Values estimated by a neural network (not first-principles results)

[ML-DFT (r2SCAN)] Sc₃K₅ (P4/mmm): reflectance (dip in reflectance) = 36.8 %
[ML-DFT (r2SCAN)] CaLi₂Sn (P4/mmm): reflectance (dip in reflectance) = 42.3 %